Estimates for ideal, clean interfaces

surrogate r²SCAN+rVV10 gives P4/nmm InBi (001)/P43212 ZnP2 (001) (remark: this method failed a lab check: work of separation) a work of separation of 0.69 J/m².
surrogate r²SCAN+rVV10 gives Cmcm ZrSi2(001) on Pm-3m TiRu(110) a work of separation of 3.9 J/m².